crystal, functional, remark, Ec(PbZr0.5Ti0.5O3) - Ec(BiInO3) [eV]
junction between BiInO3 and PbZr0.5Ti0.5O3 (substrate: SrHfO3(001)), an ML model of a dielectric-dependent hybrid with spin–orbit coupling, this method failed a lab check, -0.11